Surrogate-model predictions

monoclinic HfO2, F occupying one O site in the first coordination shell of the Cr interstitial; ML-estimated HSE06; neutral complex dissociation energy 1.18 eV
bixbyite Sc2O3, In-on-Sc substitution with the Si_Sc substitutional defect as its nearest neighbour; estimated HSE06; energy released by the reaction In_Sc(+1) + Si_Sc(+1) → In_Sc–Si_Sc(+2) 0.25 eV
diamond cubic Si, complex of an I atom occupying a Si site and Pt in place of one Si atom; surrogate HSE06; fixed-charge binding energy for I_Si(+1) + Pt_Si(-1) → I_Si–Pt_Si(0) 1.59 eV
rutile TiO2, complex of interstitial Fe and Sc at a site normally held by Ti at nearest-neighbour separation; ML-HSE06; binding energy (positive if they attract) (Sc_Ti(0) + Fe_i(+3) → Sc_Ti–Fe_i(+3)) 0.37 eV
HfZrO4 (space group Pc), Li_Zr substitution beside I substituting for O, an ordered alloy; ML-HSE06; binding energy at E_F = the conduction band's bottom 0.65 eV
zircon, ZrSiO4, Hf_Si-V_O pair; ML-predicted HSE06; energy released by the reaction Hf_Si(0) + v_O(0) → Hf_Si–v_O(0) 0.24 eV
zinc-blende BAs, Ti on B's site next to interstitial As; estimated HSE06; stabilization energy of the pair in Ti_B(0) + As_i(-1) → Ti_B–As_i(-1) 0.82 eV
4H-SiC (space group P63mc), single Fe atom replacing C as a nearest neighbour of the N_i defect; estimated HSE06; binding energy (positive if they attract) (between neutral defects) 1.42 eV
h-BN (space group P63/mmc), nearest-neighbor pair of Ti substituting for B and C replacing a B atom; surrogate HSE06; Fermi-level-dependent binding energy at mid-gap 0.48 eV
zinc-blende GaAs (space group F-43m), first-neighbour pair formed by substitutional Br on the As site and Mg at a site normally held by Ga; ML-predicted HSE06; binding energy (attraction positive) for Br_As(0) + Mg_Ga(-1) → Br_As–Mg_Ga(-1) 0.6 eV
monoclinic ZrO2 (space group P21/c), nearest-neighbour pair of a single Se atom replacing O and Ta on the Zr sublattice; ML-estimated HSE06; binding energy (positive if they attract) (Fermi level at the host's own trapped hole's level) -0.61 eV
diamond, first-neighbour pair formed by the Be-on-C substitution and In at a site normally held by C; surrogate HSE06; binding energy (positive if they attract) (Be_C(-1) + In_C(-1) → Be_C–In_C(-2)) 1.19 eV